Estimated by a model fitted to DFT

- rutile SnO2 (P42/mnm), C on O's site next to interstitial Fe: ML-HSE06 binding energy (positive if they attract) (Fermi level at the conduction band's bottom) 1.55 eV
- low quartz (SiO2), defect pair of an Al substitutional on Si and an As substitutional on O (AlSi–AsO): ML-predicted HSE06 binding energy (positive if they attract) (Al_Si(0) + As_O(+2) → Al_Si–As_O(+2)) 4 eV
- monoclinic HfZrO4 (Pc, No. 7), defect pair of a Be substitutional on Zr and a native O interstitial (Be_Zr–O_i), atomically ordered alloy: surrogate HSE06 binding energy (positive if they attract) (Fermi level at the host's own trapped hole's level) 0.77 eV
- rutile GeO2 (P4_2/mnm, No. 136), defect pair of a Ga substitutional on Ge and a Hf substitutional on Ge (GaGe–HfGe): surrogate HSE06 binding energy (positive if they attract) (between neutral defects) 0.1 eV